SrMn3(P2O7)2 [P21/c]
functional: ML-r2SCAN+U
remark: without LO-TO splitting
top optical phonon: 1209 cm⁻¹

YScSb2 [#166]
functional: ML-r2SCAN+rVV10
plasma frequency: 2.51 eV

melt-quenched amorphous Si23As11Sb8Se58 (at.%)
functional: ML-r2SCAN+D3
remark: a learned potential made the glass
estimated gap without tail states: 2.04 eV

Ba0.5Sr0.5TiO3/SrHfO3 interface (substrate: PbHf0.75Sn0.25O3(001))
functional: an ML model of a dielectric-dependent hybrid + SOC
remark: this method failed a lab check
hole barrier from the first layer into the second: 0.96 eV